Estimates, from a fitted model

# ML-estimated band-gap energy [eV]; ML-estimated highest phonon frequency [cm⁻¹]; ML-estimated characteristic Debye temperature [K]; ML-estimated shear modulus G [GPa]; ML-estimated formation enthalpy [eV/atom]
Na0.881In5.544Se1.8937Te5.6813: 1.14, 213, 152, 12.0, -0.52
BaZrS1.96Se1.04: 1.65, 372, 256, 31.8, -2.05
Rb0.2K0.8InTe2: 1.75, 189, 145, 11.2, -0.80
Al0.64Ga0.36Sb: 1.34, 332, 287, 31.4, -0.25
Ca(BaN)2: 1.41, 479, 217, 19.3, -0.74
GdS2Tl: 2.19, 253, 204, 25.1, -1.66
BeCaN2Zn: 2.77, 953, 563, 71, -0.86
rhombohedral TlBi0.46Sb0.54Te2 [#166]: 0.14, 121, 159, 19.5, -0.24
B2Eu3S6: 1.91, 719, 258, 23.9, -1.61
BiI0.1Br0.9: 0.31, 148, 108, 7.2, -0.48
Ca3Y2(PS4)4: 3.06, 586, 297, 19.5, -1.29
Sc0.2In0.8Sb2Se4Br: 1.33, 241, 174, 14.2, -0.51
GeMgP2: 2.08, 404, 400, 32.9, -0.41
O2SeY2: 3.69, 443, 415, 65, -3.57
Au3Ge3S13Tl7Zr: 1.84, 424, 157, 12.3, -0.50
RbLi0.8Cu0.2O: 2.44, 705, 246, 13.7, -1.47